ML estimates for known or invented materials.

Within ML-HSE06 + spin-orbit coupling, AlAs0.4375Sb0.5625/In0.75Ga0.25P0.75Sb0.25 on GaAs(001) (remark: this method failed a lab check) is found to have a valence band discontinuity ΔEv (positive if higher in the first layer) of 0.0 eV.
Within an ML model of a dielectric-dependent hybrid + spin-orbit coupling, the CaHf₀.₅Ti₀.₅O₃/PbSnO₃ heterojunction, strained to SrTiO₃ (001) (remark: this method failed a lab check) is found to have a conduction band discontinuity ΔEc (positive if higher in the second layer) of -1.0 eV.
triclinic PdIn₂GeS₄ (P1) was studied in ML-r2SCAN, where its predicted band-gap energy equals 0.9 eV.
Within ML-r2SCAN+rVV10 with HSE06 band edges, body-centered tetragonal In(101) deposited on tetragonal AgGaS₂(103) (remark: this method failed a lab check) is found to have a Schottky barrier height for electrons of 1.0 eV.
Within ML-HSE06, tetragonal LaBiO₂Te (I4mm) is found to have an ε_inf of 9.
the NaTaO₃/LaScO₃ heterojunction, strained to BaSn₀.₅Ge₀.₅O₃ (001) was studied in an ML model of a dielectric-dependent hybrid + spin-orbit coupling (remark: this method failed a lab check), where its valence band discontinuity ΔEv (positive if higher in the first layer) equals -0.1 eV.
The (010) surface of monoclinic SrNi₄O₉ (P2/c) was studied in ML-r2SCAN+U, where its valence band maximum below the vacuum level equals 5.6 eV.
Within ML-r2SCAN+rVV10, the (311̄) surface of monoclinic Rb₂Ce₂US₆ (C2/m) (from the bulk band edges) is found to have a valence band maximum below the vacuum level of 3.7 eV.
Within ML-r2SCAN, SrMgNi4 (P42/m) is found to have a bare plasma frequency ωpl of 2.8 eV.
hexagonal Zn₂Ge₃O₈ (P6₃mc) was studied in ML-r2SCANh (remark: without LO-TO splitting), where its maximum zone-center phonon frequency (no LO-TO splitting) equals 781 cm⁻¹.
Within ML-r2SCAN+rVV10, hexagonal GaS (gallium monosulfide) (P6₃/mmc) (remark: without LO-TO splitting) is found to have a maximum zone-center phonon frequency (no LO-TO splitting) of 373 cm⁻¹.
amorphous La65Zr14Si11Ba10 oxide was studied in ML-r2SCAN+rVV10 (remark: a learned potential made the glass), where its modulus of elasticity in tension equals 77 GPa.
Within ML-r2SCAN with hybrid band edges, a film of amorphous Hf₀.₈B₀.₂O₁.₉ on 4H-SiC (remark: a learned potential made the glass; this method failed a lab check) is found to have an electron barrier height of 1.1 eV.
monoclinic CuCl₂ (cupric chloride) (C2/m) was studied in ML-r2SCAN+rVV10 and HSE06, where its total (electronic + ionic) dielectric constant equals 5.9.
tetragonal Ti₅Si₂P (I4/mcm) was studied in ML-r2SCAN, where its bare plasma frequency ωpl equals 2.6 eV.
Within ML-r2SCAN, the (011) surface of monoclinic Zr₈O₃S (P2/m) is found to have a surface energy σ of 1.7 J m⁻².